Machine-learning estimates for materials that may not exist:

RbNaZn2P2 [P-3m1]
functional: ML-r2SCAN+rVV10
κL (avg., isotopically pure, 300 K, r2SCAN-BTE): 4.2 W m⁻¹ K⁻¹

Ga7AgSeS9 [C2/c, no. 15]
functional: ML-DFT-r2SCAN
κL (avg., isotopically pure, 300 K, r2SCAN-BTE): 1.75 W m⁻¹ K⁻¹

LuAgTe2 [P-421m, no. 113], absolute temperature 300 K
functional: ML-r2SCAN+rVV10
κ_lat without phonon-isotope scattering: 1.15 W m⁻¹ K⁻¹

KTbMo2O8 [Pbcn, no. 60], absolute temperature 300 K
functional: ML-DFT-r2SCAN
κ_lat without phonon-isotope scattering: 1.26 W m⁻¹ K⁻¹

SrCa3Mg2In4N8 [Aea2, no. 41], absolute temperature 300 K
functional: ML-DFT-r2SCAN
κ_lat without phonon-isotope scattering: 3.5 W m⁻¹ K⁻¹

TlNaS [Pnma, no. 62], absolute temperature 300 K
functional: ML-r2SCAN+rVV10
κ_lat without phonon-isotope scattering: 0.75 W m⁻¹ K⁻¹

Mg2CuSeO6 [P1, no. 1], absolute temperature 300 K
functional: ML-r2SCAN+U
κ_lat without phonon-isotope scattering: 9.4 W m⁻¹ K⁻¹

Ca4Mg3Hg4Te5Se6 [C2/c], at 300 K
functional: ML-DFT-r2SCAN
κ_lat without phonon-isotope scattering: 0.49 W m⁻¹ K⁻¹

CoTcO3 [R32, no. 155], absolute temperature 300 K
functional: ML-DFT-r2SCAN
κ_lat without phonon-isotope scattering: 12.0 W m⁻¹ K⁻¹

La2O3 [Pnma, no. 62], absolute temperature 300 K
functional: ML-DFT-r2SCAN
κ_lat without phonon-isotope scattering: 2.32 W m⁻¹ K⁻¹

La2As3N7 [P-421m, no. 113], temperature: 300
functional: ML-DFT-r2SCAN
κL (avg., isotopically pure, 300 K, r2SCAN-BTE): 5.9 W m⁻¹ K⁻¹

Zn3Se2S [Cmc21, no. 36]
functional: ML-r2SCAN+rVV10
κL (avg., isotopically pure, 300 K, r2SCAN-BTE): 15.9 W m⁻¹ K⁻¹

K2Y4Sn2S11 [P4/ncc, no. 130]
functional: ML-r2SCAN+rVV10
κL (avg., isotopically pure, 300 K, r2SCAN-BTE): 1.04 W m⁻¹ K⁻¹

SrLaScTe2Se2 [P1, no. 1]
functional: ML-DFT-r2SCAN
κL (avg., isotopically pure, 300 K, r2SCAN-BTE): 1.35 W m⁻¹ K⁻¹

GeC6As2H18Cl4 [P21/c, no. 14], temperature: 300
functional: ML-r2SCAN+rVV10
κL (avg., isotopically pure, 300 K, r2SCAN-BTE): 0.77 W m⁻¹ K⁻¹

KZnGa2P3 [Ama2, no. 40], temperature: 300
functional: ML-DFT-r2SCAN
κL (avg., isotopically pure, 300 K, r2SCAN-BTE): 2.76 W m⁻¹ K⁻¹

Li2PtH4 [I4/mmm], at 300 K
functional: ML-DFT-r2SCAN
κ_lat without phonon-isotope scattering: 4.5 W m⁻¹ K⁻¹

Ni2Mo3P3O17 [P-3, no. 147], absolute temperature 300 K
functional: ML-r2SCAN+U
κ_lat without phonon-isotope scattering: 4.2 W m⁻¹ K⁻¹

BaY2GeO3N2 [P212121, no. 19], absolute temperature 300 K
functional: ML-DFT-r2SCAN
κ_lat without phonon-isotope scattering: 2.65 W m⁻¹ K⁻¹

AgAlS2 [I-42d, no. 122], temperature: 300
functional: ML-r2SCAN+rVV10
κL (avg., isotopically pure, 300 K, r2SCAN-BTE): 1.03 W m⁻¹ K⁻¹

BaTiTeO6 [C2/m, no. 12]
functional: ML-DFT-r2SCAN
κL (avg., isotopically pure, 300 K, r2SCAN-BTE): 4.4 W m⁻¹ K⁻¹

Li2Hf2O5 [Imm2], temperature: 300
functional: ML-DFT-r2SCAN
κL (avg., isotopically pure, 300 K, r2SCAN-BTE): 10.4 W m⁻¹ K⁻¹

Zr4Ga4Cu4Te9Se3 [P-1, no. 2], temperature: 300
functional: ML-r2SCAN+rVV10
κL (avg., isotopically pure, 300 K, r2SCAN-BTE): 1.69 W m⁻¹ K⁻¹

C5N4 [I-4, no. 82], temperature: 300
functional: ML-DFT-r2SCAN
κL (avg., isotopically pure, 300 K, r2SCAN-BTE): 323 W m⁻¹ K⁻¹

Cd2WS4(MoS3) [P21, no. 4]
functional: ML-DFT-r2SCAN
κL (avg., isotopically pure, 300 K, r2SCAN-BTE): 3.19 W m⁻¹ K⁻¹

Cs6OTe2 [P-3m1, no. 164], absolute temperature 300 K
functional: ML-r2SCAN+rVV10
κ_lat without phonon-isotope scattering: 0.52 W m⁻¹ K⁻¹

Y2AlCdAgS6 [P1], at 300 K
functional: ML-r2SCAN+rVV10
κ_lat without phonon-isotope scattering: 0.90 W m⁻¹ K⁻¹

BaZnTi3O8 [P-1, no. 2], absolute temperature 300 K
functional: ML-DFT-r2SCAN
κ_lat without phonon-isotope scattering: 2.75 W m⁻¹ K⁻¹

As2Te3 [Cm, no. 8], temperature: 300
functional: ML-r2SCAN+rVV10
κL (avg., isotopically pure, 300 K, r2SCAN-BTE): 1.27 W m⁻¹ K⁻¹

Be3SSe2 [Cmc21, no. 36], temperature: 300
functional: ML-r2SCAN+rVV10
κL (avg., isotopically pure, 300 K, r2SCAN-BTE): 65 W m⁻¹ K⁻¹

Cs2TbYHgTe3S2 [Pm, no. 6], absolute temperature 300 K
functional: ML-r2SCAN+rVV10
κ_lat without phonon-isotope scattering: 0.87 W m⁻¹ K⁻¹

Ac3ScTe6 [Cmc21, no. 36]
functional: ML-DFT-r2SCAN
κL (avg., isotopically pure, 300 K, r2SCAN-BTE): 1.14 W m⁻¹ K⁻¹